crystal; space group; theory; result
tetragonal Sr₄GeS₂; I4₁/amd, No. 141; ML-r2SCAN+rVV10; shear modulus G 22.5 GPa
orthorhombic Eu₁₂ZnCdIr₁₀; Immm, No. 71; ML-r2SCAN; ΔHf -0.45 eV/atom